# A fitted model's guesses for materials that may not exist (not calculations)

C20H12B2Br2 [P21/c] was studied in ML-r²SCAN+rVV10 (remark: without LO-TO splitting), where its ω_max(Γ) equals 3127 1/cm. NaIn3O6 [R-3] was studied in ML-r²SCAN (remark: without LO-TO splitting), where its ω_max(Γ) equals 666 1/cm.